According to ML-r2SCAN+rVV10 with HSE06 band edges, the orthorhombic Ag₂SO₄ (111)/tetragonal ZnF₂ (100) heterojunction has a valence offset (film less substrate) of 3.02 eV.